Estimated by a model fitted to DFT

ML-predicted HSE06 predicts that the In_Si–Te_C complex in 4H-SiC has an Eb (> 0 is attractive) for (In_Si–Te_C)[+1] from In_Si[-1] + Te_C[+2] of 1.08 eV.
estimated r2SCAN gives interstitial H diffusion in SiO2 (P3221) (α-quartz, q=+1) a migration barrier of 0.49 eV.
ML-predicted HSE06 predicts that the C_Hf–Cu_i complex in monoclinic HfO2 has an Eb (> 0 is attractive) for (C_Hf–Cu_i)[+4] from C_Hf[+1] + Cu_i[+3] of 1.01 eV.
ML-estimated HSE06 gives Ti on Cu's site next to interstitial Li in Cu2O (Pn-3m) an Eb (> 0 is attractive) for (Ti_Cu–Li_i)[+1] from Ti_Cu[+1] + Li_i[0] of 0.12 eV.